Machine-learning estimates, not calculations

ML-HSE06 gives the Bi_Si substitutional defect with a single Ge atom replacing Si as its nearest neighbour in 4H-SiC (remark: shallow levels aren't counted) a +1/-1 charge-state transition energy above the VBM of 2.43 eV.
ML-predicted HSE06 gives one Zn atom in place of a host Al atom in the first coordination shell of interstitial Cl in wurtzite AlN (remark: shallow levels aren't counted) a transition level above valence band (0/-1) of 3.81 eV.
ML-predicted HSE06 predicts that the 1NN complex of one F atom in an interstitial position with a single C interstitial in wurtzite GaN (remark: shallow levels aren't counted) has a ε(0/-1) above the valence band maximum of 2.52 eV.
ML-predicted HSE06 gives the Ca_Hf-W_Hf pair in Hf0.5Zr0.5O2 in hafnia's polar orthorhombic form, with Hf and Zr in alternate (001) planes (remark: shallow levels aren't counted) a position of the -2/-3 level above the VBM of 5.01 eV.
ML-HSE06 predicts that the Sc_In-F_i complex in c-In2O3 (remark: shallow levels aren't counted) has a ε(0/-1) above the valence band maximum of 1.12 eV.
ML-HSE06 predicts that the Ag_Si-N_Si complex in c-Si (remark: shallow levels aren't counted) has a transition level above valence band (+1/0) of 0.19 eV.
surrogate HSE06 predicts that Hf at a site normally held by Zn as a nearest neighbour of a single Na atom replacing Zn in zinc-blende ZnS in F-43m (remark: shallow levels aren't counted) has a transition level above valence band (+1/0) of 2.88 eV.
ML-predicted HSE06 predicts that In on the Be sublattice immediately neighbouring Na occupying one Be site in wurtzite BeO in P63mc (remark: shallow levels aren't counted) has a thermodynamic charge transition level (0/-2) from the valence band of 7.81 eV.
ML-estimated HSE06 predicts that the 1NN complex of the C_O substitutional defect with the Na_Si substitutional defect in low quartz (SiO2) (remark: shallow levels aren't counted) has a position of the +2/+1 level above the VBM of 2.5 eV.
ML-HSE06 predicts that one Ta atom in place of a host Ti atom with the Ta_Ti substitutional defect as its nearest neighbour in rutile TiO2 (remark: shallow levels aren't counted) has a transition level above valence band (+2/0) of 3.14 eV.
ML-predicted HSE06 gives O on Hf's site next to Sn on Hf's site in monoclinic HfO2 in P21/c (remark: shallow levels aren't counted) a thermodynamic -3/-4 level above the valence band of 4.36 eV.
estimated HSE06 gives the N_O-N_O complex in rutile SnO2 in P42/mnm (remark: shallow levels aren't counted) a +4/+3 charge-state transition energy above the VBM of 1.19 eV.
ML-HSE06 gives Sc at a site normally held by Si in the first coordination shell of the Si-on-N substitution in β-Si3N4 in P63/m (remark: shallow levels aren't counted) a +1/0 thermodynamic level (from VBM) of 2.13 eV.
ML-estimated HSE06 predicts that a complex of Mn substituting for Ga and one Al atom in place of a host Ga atom at nearest-neighbour separation in β-Ga2O3 (remark: shallow levels aren't counted) has a transition level above valence band (+1/0) of 1.71 eV.
ML-estimated HSE06 predicts that a pair made of a vanadium interstitial and a tin substitutional on aluminum in AlAs (remark: shallow levels aren't counted) has a (2+/+) level relative to the valence band maximum of 1.34 eV.
ML-estimated HSE06 gives a complex of a phosphorus vacancy and a lithium interstitial in zinc-blende GaP in F-43m (remark: shallow levels aren't counted) a ε(+2/0) − E_V of 0.78 eV.
surrogate HSE06 gives a complex of Mg on the C site and an extra, interstitial Li atom in diamond (remark: shallow levels aren't counted) a transition level above valence band (0/-1) of 2.11 eV.
ML-predicted HSE06 gives the first-neighbour pair formed by Ta substituting for Al and Se at a site normally held by O in θ-Al2O3 (remark: shallow levels aren't counted) a ε(+2/+1) above the valence band maximum of 3.92 eV.
estimated HSE06 gives Be on the W site paired with a Zn atom occupying a W site in 2H-WSe2 (remark: shallow levels aren't counted) a position of the 0/-1 level above the VBM of 0.45 eV.
ML-HSE06 gives one P atom in place of a host O atom with an interstitial F atom as its nearest neighbour in rock-salt MgO (remark: shallow levels aren't counted) a -1/-2 ionization level above the VBM of 3.58 eV.
ML-estimated HSE06 gives a F atom occupying an O site beside a Be atom occupying a Si site in Si2N2O in Cmc21 (remark: shallow levels aren't counted) a +1/0 level, VBM-referenced of 0.21 eV.
ML-HSE06 predicts that Be on the B sublattice immediately neighbouring interstitial Cr in cubic BAs in F-43m (remark: shallow levels aren't counted) has an energy of the +1/0 transition above the valence band top of 0.07 eV.
ML-estimated HSE06 predicts that As on the S site paired with C at a S site in bulk 2H-MoS2 (remark: shallow levels aren't counted) has a E(-1/-2) − E_VBM of 1.3 eV.
ML-predicted HSE06 gives a tantalum atom occupying a boron site beside iodine replacing a nitrogen atom in h-BN in P63/mmc (remark: shallow levels aren't counted) a thermodynamic charge transition level (0/-1) from the valence band of 4.46 eV.